Read every value below as a machine-learned estimate of what the stated method would give, not as a calculation or measurement. Some random noise has been added.

In the ML-estimated r2SCAN meta-GGA description of niobium at an interstitial site at the interface of Si(111) with an overlayer of ErBi (relaxed from COD 1539423) (remark: an idealized interface), the segregation energy (dopant energy at the best interface site minus that inside the semiconductor) is -2.2 eV.
When an extra aluminum atom between lattice sites at the plane of contact between IrSn and Si(100) (remark: an idealized interface) is treated with ML-estimated r2SCAN meta-GGA, the solute segregation energy (energy with the dopant at its preferred interface site less that with it in the semiconductor) is -2.7 eV.
The predicted interfacial segregation energy (energy at the preferred interface site, taking the semiconductor interior as zero) for an interstitial scandium atom at the interface between PtSi and SiGe(110) (remark: an idealized interface), using ML-estimated r2SCAN meta-GGA, is -2.9 eV.
Going by ML-estimated r2SCAN meta-GGA, the best-site segregation energy for the a-Y0.6B0.4O1.5/Si(100) interface with the scandium interstitial (remark: an idealized interface; a learned potential made the glass) should be -2.63 eV.
Evaluating the segregation energy (best interface site versus semiconductor bulk, negative values favour pile-up) for the nickel interstitial at the plane of contact between ScNiSi and Si(100) (remark: an idealized interface) with ML-estimated r2SCAN meta-GGA gives -1.3 eV.
Based on ML-estimated r2SCAN meta-GGA, the interface segregation energy (referenced to the dopant inside the semiconductor, negative if the best interface site attracts it) for a substitutional boron atom at the junction of CoSi and Si(111) (remark: an idealized interface) is estimated at -0.6 eV.
This section concerns the Sc_i defect at the plane of contact between MoSi2 and Ge(100) (remark: an idealized interface), whose interface segregation energy (referenced to the dopant inside the semiconductor, negative if the best interface site attracts it) in ML-estimated r2SCAN meta-GGA is -2.70 eV.
Entry for the chromium interstitial at the interface that Si(100) forms with Y5Sn3 (remark: an idealized interface): ML-estimated r2SCAN meta-GGA best-site segregation energy (interface minus semiconductor interior) = -2.23 eV.
According to ML-estimated r2SCAN meta-GGA, the bulk-to-interface transfer energy (dopant energy at the best interface site minus that in the semiconductor) for the alpha-FeSi2 (tetragonal)/Si(100) heterointerface hosting tin on the Si sublattice (remark: an idealized interface) equals -0.8 eV.
For interstitial aluminum at an interface site in the Li/SiGe(110) stack (remark: an idealized interface), the segregation energy (energy change on moving the dopant from inside the semiconductor to its most stable interface site) at the ML-estimated r2SCAN meta-GGA level of theory is -1.5 eV.
In the ML-estimated r2SCAN meta-GGA description of arsenic occupying one Ge site at the buried interface of Zr5Ge3 (Mn5Si3 type)-covered Ge(111) (remark: an idealized interface), the bulk-to-interface transfer energy (dopant energy at the best interface site minus that in the semiconductor) is -1.70 eV.
For the zinc interstitial at the interface of Si(100) with an overlayer of W (bcc) (remark: an idealized interface), ML-estimated r2SCAN meta-GGA gives the bulk-to-interface segregation energy as about -1.3 eV.
